# Machine-learning estimates for real and hypothetical materials (not calculations)

Calculations on a Pt(111) coating on Ta3N5(011) (pseudobrookite structure) with ML-r2SCAN+rVV10 (remark: this method failed a lab check) yield a work of separation W_sep of 1.82 J/m^2. Calculations on an Al(111) coating on K-ended KMgF3(001) (cubic perovskite structure) with ML-r2SCAN+rVV10 (remark: this method failed a lab check) yield a work of separation W_sep of 0.25 J/m^2. With ML-r2SCAN+rVV10, we obtain for a Pb(001) coating on LaPO4(001) (monazite structure) (remark: this method failed a lab check) a work of separation W_sep of 0.36 J/m^2. With ML-r2SCAN+rVV10, we obtain for a CuPd(110) coating on OsB2(210) (ruthenium diboride structure) (remark: this method failed a lab check) a work of separation W_sep of 3.37 J/m^2.